# Properties predicted by machine learning for materials that may not exist (not simulated directly)

With ML-DFT (r2SCAN), we obtain for Sr2InSnN in P4/mmm, #123 a Drude plasma frequency of 3.31 eV.
Calculations on BaPd2CdSn in P4/nmm, #129 with ML-DFT (r2SCAN) yield a Drude plasma frequency of 4.23 eV.
With ML-DFT (r2SCAN), we obtain for Sc5Mn6Zn3SnPd19 in P-62m, #189 a Drude plasma frequency of 2.94 eV.
With ML-DFT (r2SCAN), we obtain for HfMo2Al in P4mm, #99 a Drude plasma frequency of 3.39 eV.
With ML-DFT (r2SCAN), we obtain for Ba7Sr2ScAl in P-31m, #162 a Drude plasma frequency of 1.23 eV.
Calculations on Al3Ga4Zn in P4/mmm with ML-DFT (r2SCAN) yield a Drude plasma frequency of 9.91 eV.
With ML-DFT (r2SCAN), we obtain for Fe10Pt6C in C2/m a Drude plasma frequency of 3.82 eV.
Calculations on NaPdY2 in Pmmm, #47 with ML-DFT (r2SCAN) yield a Drude plasma frequency of 3.43 eV.
With ML-DFT (r2SCAN), we obtain for Pd5Bi2Sb2 in C2/m a Drude plasma frequency of 4.31 eV.
With ML-DFT (r2SCAN), we obtain for Cr5Ge3 in P63/mcm, #193 a Drude plasma frequency of 2.05 eV.
With ML-r2SCAN+rVV10, we obtain for Hf2Sb3Se8 in P-3m1, #164 a Drude plasma frequency of 1.96 eV.
With ML-DFT (r2SCAN), we obtain for YbCo2P4 in I4/mmm a Drude plasma frequency of 3.09 eV.
Calculations on Y6Sr2Mg in P-6m2, #187 with ML-DFT (r2SCAN) yield a Drude plasma frequency of 1.53 eV.
With ML-DFT (r2SCAN), we obtain for Co3Pt3Rh in Im-3m, #229 a Drude plasma frequency of 5.72 eV.
Calculations on Cr2Pt9Ga in P4/mmm, #123 with ML-DFT (r2SCAN) yield a Drude plasma frequency of 4.06 eV.
Calculations on SrCu2Al in P63/mmc with ML-DFT (r2SCAN) yield a Drude plasma frequency of 5.68 eV.
Calculations on Ag3TiTe4 in I-42m, #121 with ML-DFT (r2SCAN) yield a Drude plasma frequency of 2.03 eV.
Calculations on CaLaGa6Pd2B2 in P6/mmm with ML-DFT (r2SCAN) yield a Drude plasma frequency of 4.01 eV.
Calculations on Ni4YbI10 in I4/mmm with ML-DFT (r2SCAN) yield a Drude plasma frequency of 0.85 eV.
With ML-DFT (r2SCAN), we obtain for ZrNbCo15Sn2Pt3 in Cmmm a Drude plasma frequency of 3.05 eV.
Calculations on Mg4RhRu in P4/mmm with ML-DFT (r2SCAN) yield a r2SCAN plasma frequency of 4.47 eV.
With ML-DFT (r2SCAN), we obtain for Sr3CuZn4 in Pmmn, #59 a Drude plasma frequency of 3.78 eV.
With ML-DFT (r2SCAN), we obtain for Ba2SrMg2 in Cmmm, #65 a Drude plasma frequency of 2.92 eV.
With ML-DFT (r2SCAN), we obtain for Mg2Ru2Pt3 in R3m, #160 a Drude plasma frequency of 3.85 eV.
Calculations on Ti5Cu2Re11NiPt9 in P4/mmm, #123 with ML-DFT (r2SCAN) yield a Drude plasma frequency of 3.32 eV.
Calculations on Zr3FeN in Cmcm with ML-r2SCAN, from the Fermi surface yield an average plasma frequency ωp of 2.08 eV.
With ML-DFT (r2SCAN), we obtain for LaNi2Zn4 in I4/mmm, #139 a Drude plasma frequency of 3.97 eV.
Calculations on ZrZn14CuNi6Pt9 in R-3m, #166 with ML-DFT (r2SCAN) yield a Drude plasma frequency of 4.11 eV.
With ML-DFT (r2SCAN), we obtain for MgCo2Ge4 in Cm, #8 a Drude plasma frequency of 3.33 eV.
With ML-DFT (r2SCAN), we obtain for Mg6InAl in P3, #143 a Drude plasma frequency of 6.28 eV.
Calculations on Ba4Pt2Fe3 in C2/m, #12 with ML-DFT (r2SCAN) yield a Drude plasma frequency of 1.78 eV.
With ML-r2SCAN, from the Fermi surface, we obtain for Fe7Ni2 in P-3m1 an average plasma frequency ωp of 6.20 eV.